Properties predicted by machine learning for real and hypothetical materials

According to ML-r2SCAN+rVV10, a-Hf₂₆.₆Al₁₁.₄O₄₅.₂N₁₆.₇ (remark: a learned potential made the glass) has a density of 8.28 g/cm³.
At the ML-r²SCAN level, the (010) surface of RhGa (P21/c) shows a work function of 4.74 eV.
According to ML-r2SCAN with HSE06 band edges, antisite calcium on the zinc sublattice (Ca_{Zn}) in CaZn₃MoN₄ (I4₁/a) (growth conditions most conducive to defect formation) (remark: further charges may be stable) has a formation energy with Fermi level in mid gap of 1.04 eV.
According to ML-r2SCAN+rVV10, the LaHBr₂ bilayer (remark: this method failed a lab check) has a work of separation of 0.212 J/m².